Estimates, from a fitted model

For each compound: ML-estimated static dielectric constant; ML-estimated thermal conductivity κ [W/(m K)]; ML-estimated bandgap [eV]; ML-estimated bulk modulus [GPa]
MnP2Pb3O9 25.1, 1.40, 3.32, 66
Nd2MgZn4Sn3O14 14.7, 2.75, 3.69, 156
AlCrO3 12.6, 8.2, 3.65, 238
ZnS2Mo2O11 9.4, 2.11, 3.09, 38.7
Li3Sc4Ta3O15 22.2, 4.07, 4.91, 138
Ba2YbNbCe0.009Sm0.009O6.036 34.4, 2.99, 3.88, 137
Na2VPO5 8.5, 3.60, 2.33, 79
CaTa2H4O4 12.3, 8.4, 3.71, 82
Sr2SmTaO6 26.9, 2.10, 4.44, 140
TiCoCrO6 13.5, 2.64, 1.24, 83
BiTiTaO6 106, 1.62, 3.18, 127
KMn2PO6 10.4, 2.60, 2.22, 75
Ba2Y0.94Sm0.06NbCe0.016O6.032 43.2, 2.83, 3.81, 144
Tb4Ho2NiO10 19.0, 1.79, 3.28, 162
CaGd2Ta2O9 25.1, 1.33, 4.82, 147
Ca5V3ClO12 9.7, 2.47, 3.77, 76
Cs2MnSiS4 7.8, 1.00, 3.26, 22.3
AgTa0.6Nb0.4O3 407, 1.99, 2.85, 156
Cr0.55Re0.45O2 19.9, 11.8, 0.64, 226
MgTa2TiO8 27.5, 2.72, 3.70, 175
ZnSe3F 14.4, 1.10, 2.05, 32.9
CsI0.7Br0.3 (Fm-3m, cubic) 6.2, 0.82, 6.08, 13.2
YAl3Pr4O12 21.5, 3.02, 5.72, 181
Ca2H8IrO8 9.8, 1.99, 2.25, 50